Estimates for ideal, clean interfaces

Calculations on Fm-3m Li<sub>2</sub>O(111) on a R-3m Sb<sub>2</sub>Te<sub>3</sub>(0001) substrate with ML-predicted r2SCAN+rVV10 yield a work of separation of 0.3 J/m².

Calculations on Cmcm La<sub>3</sub>TaO<sub>7</sub>(100) on a P4/nmm NdSF(001) substrate with ML-predicted r2SCAN+rVV10 yield a work of separation of 0.7 J/m².

Calculations on P42/n Zr3Si(100) on Fd-3m Ge(100) with ML-predicted r2SCAN+rVV10 (remark: this method failed a lab check: work of separation) yield a work of separation of 3.1 J/m².

Calculations on In(101) on YAlO3(010) (orthorhombic perovskite structure) with ML-predicted r2SCAN+rVV10 (remark: this method failed a lab check: a work of adhesion's change between two substrates) yield a work of separation of 1.4 J/m².

With ML-predicted r2SCAN+rVV10, we obtain for R-3m Bi(01-12) on a P6<sub>3</sub>/mmc Mg(10-10) substrate a work of separation of 1.2 J/m².

Calculations on P6<sub>3</sub>/mmc V<sub>2</sub>GaC(0001) on a P6/mmm LaCu<sub>2</sub>(0001) substrate with ML-predicted r2SCAN+rVV10 yield a work of separation of 3.8 J/m².

With ML-predicted r2SCAN+rVV10, we obtain for Fm-3m Ca(110) on an I4/mmm Ba<sub>2</sub>PbO<sub>4</sub>(001) substrate (remark: this method failed a lab check: work of separation) a work of separation of 1.9 J/m².

Calculations on Fm-3m Rh(110) on a R-3c GaBO<sub>3</sub>(10-11) substrate with ML-predicted r2SCAN+rVV10 (remark: this method failed a lab check: work of separation) yield a work of separation of 1.2 J/m².

With ML-predicted r2SCAN+rVV10, we obtain for Fm-3m Pd(100) on an I4/mcm Mo<sub>5</sub>Si<sub>3</sub>(100) substrate a work of separation of 4.6 J/m².

Calculations on P-62m TaN(10-10) on an I-42d CuGaS<sub>2</sub>(101) substrate with ML-predicted r2SCAN+rVV10 (remark: this method failed a lab check: work of separation) yield a work of separation of 2.2 J/m².

With ML-predicted r2SCAN+rVV10, we obtain for tungsten carbide-structured TaN(10−10) covered by Pt(111) (remark: this method has passed no lab check, and failed one on pairs that react) a work of separation of 2.3 J/m².

With ML-predicted r2SCAN+rVV10, we obtain for Ta<sub>3</sub>N<sub>5</sub>(011) covered by Cr(110) (remark: this method failed its lab check) a work of separation of 2.5 J/m².

Calculations on Pnma Ir<sub>3</sub>Si<sub>4</sub>(100) on an Im-3m Nb(110) substrate with ML-predicted r2SCAN+rVV10 yield a work of separation of 4.1 J/m².

Calculations on Pbcn W<sub>2</sub>C(010) on a P6<sub>3</sub>/mmc LiO(0001) substrate with ML-predicted r2SCAN+rVV10 (remark: this method failed a lab check: work of separation) yield a work of separation of 3.8 J/m².

With ML-predicted r2SCAN+rVV10, we obtain for I4/mmm TiAl<sub>3</sub>(001) on a P6<sub>3</sub>/mmc Ti<sub>3</sub>AlC<sub>2</sub>(0001) substrate a work of separation of 4.5 J/m².

With ML-predicted r2SCAN+rVV10, we obtain for P63/mmc Ti(10-11) on I4/mmm Y2BiO2(103) a work of separation of 2.5 J/m².